Estimated by a model fitted to DFT

- monoclinic HfO2, 0 state of Cd in interstitial configuration: ML-HSE06 migration enthalpy 2.03 eV